Co5Ta3Sc2Si10 (F-43m) / ML-r²SCAN (remark: without LO-TO splitting) / highest-frequency Γ mode without LO–TO splitting: 473 cm-1
Sr2BaGe3CO11 (P1) / ML-r²SCAN0 (remark: without LO-TO splitting) / highest-frequency Γ mode without LO–TO splitting: 1303 cm-1
Sr2EuSnH4Cl4 (P4mm) / ML-r²SCAN+D4 (remark: without LO-TO splitting) / highest-frequency Γ mode without LO–TO splitting: 1306 cm-1
AlSbTeS2 (Cmc21) / ML-r²SCAN (remark: without LO-TO splitting) / highest-frequency Γ mode without LO–TO splitting: 469 cm-1